Surrogate-model predictions

Q: What does ML-estimated r2SCAN+rVV10 give for the cubic Nb (110)/cubic V3Si (100) interface?
A: The work of separation is 4.4 J/m².

Q: What does ML-estimated r2SCAN+rVV10 give for the rhombohedral CdCN2 (11-20)/cubic Ge (110) interface?
A: The work of separation is 1.1 J/m².

Q: What does ML-estimated r2SCAN+rVV10 give for the hexagonal Os (0001)/trigonal PtSe2 (0001) interface?
A: The work of separation is 1.7 J/m².

Task: estimate the ML-estimated r2SCAN+rVV10 result for Y(0001) on Y2Si2O7(110) (thortveitite structure) (remark: this method failed a lab check: a work of adhesion's change between two substrates).
Answer: work of separation 1.4 J/m²